Learned estimates of DFT results for real and hypothetical materials

Within ML-r2SCAN meta-GGA, NdAl16Co2Pt3Rh12 (Cm) is found to have an electron-phonon resistivity at 300 K of 14.1 μΩ-cm.